Calculated results with some random noise added

{"formula": "zinc-blende GaAs", "case": "B occupying one Ga site and the As monovacancy side by side", "xc": "approximate HSE06", "remark": "B_Ga–v_As can rearrange into a lower defect; v_As can rearrange into a lower defect", "Fermi-level-dependent binding energy at mid-gap [eV]": 0.4}